## ScMg3Mo8 in R3
ML-r²SCAN results
elastic constant (C44): 56.0 GPa

## Nb3MoSe2S6 in Imm2
ML-r²SCAN results
elastic constant (C44): 10.5 GPa

## CaFeIrSc2 in I-4m2
ML-r²SCAN results
elastic constant (C44): 25.0 GPa

## ScCoRhIr in F-43m
ML-r²SCAN results
elastic constant (C44): 98.2 GPa